Surrogate-model predictions

- wurtzite GaN (P63mc), F occupying one N site as a nearest neighbour of a single Ag atom replacing Ga: ML-predicted HSE06 complex binding energy, Ag_Ga(-2) + F_N(+2) → Ag_Ga–F_N(0) 2.86 eV
- wurtzite AlN (P63mc), Al occupying one N site as a nearest neighbour of C at a site normally held by Al: surrogate HSE06 complex binding energy, Al_N(-1) + C_Al(+1) → Al_N–C_Al(0) 4.75 eV
- Si, complex of a substitutional Bi atom and an interstitial vanadium atom: estimated hybrid DFT (HSE06) association energy (neutral defects, positive if bound) 0.55 eV
- monoclinic HfO2, nearest-neighbor pair of a vacant O site and P on the Hf site: surrogate HSE06 defect-pair binding energy for P_Hf(-3) + v_O(0) → P_Hf–v_O(-3) 1.57 eV
- 4H-SiC, As on C's site next to Ti on Si's site: ML-HSE06 binding energy evaluated at mid-gap 0.46 eV
- α-Al2O3, nearest-neighbor pair of a F interstitial and Se in place of one O atom: surrogate HSE06 stabilization energy of the pair in Se_O(0) + F_i(-1) → Se_O–F_i(-1) 0.4 eV
- rutile SnO2 (P42/mnm), P substituting for O next to Zn at a Sn site: estimated HSE06 pair binding energy (P_O(+5) + Zn_Sn(-1) → P_O–Zn_Sn(+4)) 4.78 eV
- Si2N2O (Cmc21), La_Si-V_Si pair: surrogate HSE06 binding energy (positive if they attract) (La_Si(-1) + v_Si(-4) → La_Si–v_Si(-5)) -0.82 eV
- HfZrO4 (Pc), Y on Hf's site next to a vacancy of Zr, an ordered alloy: ML-predicted HSE06 binding energy evaluated at mid-gap -0.41 eV
- zinc-blende GaAs, Mg substituting for Ga in the first coordination shell of the O interstitial: ML-estimated HSE06 binding energy (positive if they attract) (Mg_Ga(-1) + O_i(0) → Mg_Ga–O_i(-1)) 0.3 eV
- cubic BN, substitutional Cl on the N site and the Cl-on-N substitution side by side: ML-predicted HSE06 charge-neutral pair binding energy 0.75 eV
- monoclinic ZrO2 (P21/c), Si on the O sublattice and one Ga atom in place of a host Zr atom on neighbouring sites: ML-HSE06 binding energy in the neutral charge state 4.12 eV